Estimated by a model fitted to DFT

Calculations on interstitial hydrogen complexed with a ruthenium substitutional on silicon in 4H-silicon carbide with ML-HSE06 hybrid DFT (remark: shallow levels aren't counted) yield a (−/2−) double acceptor level above the valence band of 2.91 eV.
With surrogate HSE06 hybrid DFT, we obtain for As on O's site next to interstitial N in HfO2 (Pca21) a binding energy ((As_O–N_i) (q = +4) from As_O (q = +3) + N_i (q = +1), energy released on pairing) of 1.54 eV.